Machine-learning estimates for materials that may not exist (not first-principles results)

compound	method	remark	E-modulus [GPa]
amorphous V59Nb41 oxide	ML-r2SCAN+rVV10	a learned potential made the glass	63